Predictions of a model fitted to DFT (not first-principles results).

ML-r2SCAN+rVV10 with HSE06 band edges run on tetragonal InGaAs2(112) [zincblende (110)] grown on hexagonal CuI(10-10) finished: valence offset (film less substrate) = 0.31 eV
ML-r2SCAN+rVV10 with HSE06 band edges run on R-3m MgAl2Se4(0001) on R-3c AlF3(0001), fit 2 finished: valence offset (film less substrate) = 7.04 eV
ML-r2SCAN+rVV10 with HSE06 band edges run on cubic MgSe(100) grown on cubic K2PtCl6(111) finished: valence offset (film less substrate) = 2.16 eV
ML-r2SCAN+rVV10 with HSE06 band edges run on trigonal BaMg2P2(10-11) grown on orthorhombic TlF(001) finished: valence offset (film less substrate) = 2.28 eV
ML-r2SCAN+rVV10 with HSE06 band edges run on spinel ZnRh2O4(111) grown on half-Heusler HoAuSn(110) (remark: 4f levels left out) finished: valence offset (film less substrate) = -2.13 eV
ML-r2SCAN+rVV10 with HSE06 band edges run on cubic SiGe(110) grown on orthorhombic FeP2(010) finished: valence offset (film less substrate) = 1.05 eV
ML-r2SCAN+rVV10 with HSE06 band edges run on tetragonal Tb2O2Te(103) grown on pyroxene-type BiGaO3(100) (remark: 4f levels left out) finished: valence offset (film less substrate) = 2.07 eV
ML-r2SCAN+rVV10 with HSE06 band edges run on orthorhombic Si2N2O(010) grown on trigonal SnS2(0001) finished: valence offset (film less substrate) = 0.18 eV
ML-r2SCAN+rVV10 with HSE06 band edges run on Fm-3m MgS(100) on P4/nmm WO3(001) finished: valence offset (film less substrate) = 1.81 eV
ML-r2SCAN+rVV10 with HSE06 band edges run on Cmc21 SrBi2Ta2O9(100) on I-42d AgGaS2(101) finished: valence offset (film less substrate) = -2.16 eV
ML-r2SCAN+rVV10 with HSE06 band edges run on P-3m1 CaZn2P2(10-11) on P63mc ZnO(0001)B, fit 2 finished: valence offset (film less substrate) = 2.26 eV
ML-r2SCAN+rVV10 with HSE06 band edges run on R-3m BaNiF6(11-20) on Fm-3m KF(100) finished: valence offset (film less substrate) = -1.76 eV
ML-r2SCAN+rVV10 with HSE06 band edges run on rhombohedral RbLaO2(10-14) grown on monoclinic ScTaO4(010) finished: valence offset (film less substrate) = 0.93 eV
ML-r2SCAN+rVV10 with HSE06 band edges run on orthorhombic KAs(001) grown on cubic SiGe(110), lattice match 2 finished: valence offset (film less substrate) = -0.08 eV
ML-r2SCAN+rVV10 with HSE06 band edges run on hexagonal BN(0001) grown on α-B6O(0001) finished: valence offset (film less substrate) = 0.89 eV
ML-r2SCAN+rVV10 with HSE06 band edges run on cubic LaAlO3(110) grown on 4H-CdBr2(0001) finished: valence offset (film less substrate) = 0.78 eV
ML-r2SCAN+rVV10 with HSE06 band edges run on tetragonal HgCdTe2(001) [zincblende (100)] grown on paraelectric BaAl2O4(10-10), lattice match 2 finished: valence offset (film less substrate) = 2.55 eV
ML-r2SCAN+rVV10 with HSE06 band edges run on cubic RbBr(100) grown on tetragonal Ba4Sb2O(101) finished: valence offset (film less substrate) = -4.05 eV
ML-r2SCAN+rVV10 with HSE06 band edges run on Imm2 SrSi6N8(110) on Fm-3m TbN(100) (remark: 4f levels left out) finished: valence offset (film less substrate) = -1.09 eV
ML-r2SCAN+rVV10 with HSE06 band edges run on cubic CdS(100) grown on rhombohedral LaAlO3(01-12), lattice match 3 finished: valence offset (film less substrate) = 0.73 eV
ML-r2SCAN+rVV10 with HSE06 band edges run on zinc-blende ZnTe(110) grown on tetragonal AlGaAs2(100) [zincblende (110)] finished: valence offset (film less substrate) = -0.07 eV
ML-r2SCAN+rVV10 with HSE06 band edges run on R-3m Sr2NBr(0001) on Pbca ZnSb(100) finished: valence offset (film less substrate) = -1.02 eV
ML-r2SCAN+rVV10 with HSE06 band edges run on rock-salt LiF(100) grown on monoclinic Ag2SiS3(10-1) finished: valence offset (film less substrate) = -3.76 eV
ML-r2SCAN+rVV10 with HSE06 band edges run on orthorhombic GeSe(100) grown on zinc-blende AlSb(110) finished: valence offset (film less substrate) = -0.17 eV